These calculated values have been blurred a little, so none is exact

α-aluminum(III) oxide (R-3c), F_{O}–Y_{Al} complex by approximate hybrid DFT (HSE06) (remark: some electrons of F_O–Y_Al(-2) may be the host's own) -> binding energy (F_{O}^-1 + Y_{Al}^0 + e⁻ → (F_{O}-Y_{Al})^-2, energy cost of separating the pair) 1.62 eV
2H-tungsten(IV) selenide (P63/mmc), point defect Ti_{W} by approximate hybrid DFT (HSE06) -> (0/−1) CTL above the VBM -0.06 eV
m-hafnium(IV) oxide, Ba_{Hf}–Y_{Hf} complex by approximate hybrid DFT (HSE06) (remark: the host may rearrange around Ba_Hf–Y_Hf(+2); the host may rearrange around Ba_Hf(+1); a lower state of Ba_Hf(+1) may be missing; the host may rearrange around Y_Hf(+1)) -> binding energy (Ba_{Hf}^+1 + Y_{Hf}^+1 → (Ba_{Hf}-Y_{Hf})^+2, energy cost of separating the pair) 0.5 eV
rhombohedral perovskite lanthanum aluminium oxide, N_{O}–N_{O} complex by approximate hybrid DFT (HSE06) -> binding energy (Fermi level at the valence band maximum, energy cost of separating the pair) -0.28 eV
cubic diamond (carbon), B_{C}–B_{C} complex by approximate hybrid DFT (HSE06) -> binding energy (neutral pair from neutral constituents, energy cost of separating the pair) 2.02 eV
m-zirconium(IV) oxide, La_{Zr}–Si_{Zr} complex by approximate hybrid DFT (HSE06) -> binding energy (La_{Zr}^-1 + Si_{Zr}^0 → (La_{Zr}-Si_{Zr})^-1, energy cost of separating the pair) 0.69 eV
diamond-cubic elemental silicon (Fd-3m), Be_{i} diffusion, 2+ charge state by approximate hybrid DFT (HSE06) (remark: The lowest form's or the saddle's largest moves, in the smaller cell and then in HSE06, add up to over 0.8 Å, so HSE06's value is less sure) -> migration barrier in all three dimensions 0.16 eV
4H-carborundum, Mg_{Si}–P_{C} complex by approximate hybrid DFT (HSE06) -> binding energy (Mg_{Si}^-2 + P_{C}^+1 → (Mg_{Si}-P_{C})^-1, energy cost of separating the pair) 0.77 eV